Estimates, from a fitted model

For each compound: ML-estimated lattice constant [Å]; ML-estimated Debye characteristic temperature [K]; ML-estimated thermal conductivity [W/m·K]
Hf4P6Rh7 (Im-3m, cubic): 7.41 341 8.4
Rb2Ta6MnCl18 (R-3, rhombohedral): 9.51 170 1.44
NdFe3(CoO3)4 (R32, rhombohedral): 7.50 552 5.9
Dy0.98Pb0.02InRh (P-62m, hexagonal): 7.80 226 14.9
B2BrPd2O (I4/mmm, tetragonal): 5.481 230 9.1
Mn0.86Au0.14 (Fm-3m, cubic): 5.655 343 11.5
Nb0.1Cr2.9 (Fd-3m, cubic): 5.523 602 25.1
Rb0.7K0.3HgSb (P63/mmc, hexagonal): 5.084 138 0.88
Na2Sb (P-62c, hexagonal): 8.80 217 1.21
RbYSe2 (P63/mmc): 4.177 235 2.32
LuPd2Sn0.6Ge0.4 (Fm-3m, cubic): 6.92 224 10.4
La0.52Y0.48Cu2 (P6/mmm, hexagonal): 4.540 209 22.0
KCdSb (P4/nmm, tetragonal): 4.783 182 1.57
NbGa2 (Fd-3m, cubic): 6.70 388 15.7
Sb0.6Nb0.4Se2 (P63/mmc, hexagonal): 4.368 184 1.21
YRu (Pm-3m, cubic): 3.356 286 72
Nb0.405Ta0.405CoSb (F-43m): 6.48 346 4.06
Co3Rh (Pm-3n, cubic): 3.168 419 85
NaEr0.27Tm0.73S2 (R-3m, rhombohedral): 4.041 305 2.82
ScAl(LaO3)2 (R-3, rhombohedral): 6.233 516 4.26
Co3Pt7O15 (P63/mcm): 6.037 335 8.8
HfRhNi4 (F-43m, cubic): 6.58 378 22.0
Rh2MnO (Fm-3m): 4.301 352 31.9
YAsPt (P-62m, hexagonal): 5.707 263 7.4
ZrIr6Au6 (P6/mmm, hexagonal): 6.271 242 19.1
VBiO6Te (P-31c): 5.821 288 1.31
Mn2Pd3Ge (P63/mmc, hexagonal): 4.980 253 17.6
Dy4Ge2S3O7 (I41/amd): 10.44 374 2.44
MgSiPd5 (P4/mmm, tetragonal): 4.108 314 44.1
K2NaYbCl6 (Fm-3m, cubic): 10.34 214 1.22
CeAl20Mn2 (Fd-3m, cubic): 13.50 460 17.6
Al3Sc0.69Ti0.31 (Pm-3m, cubic): 4.161 580 36.4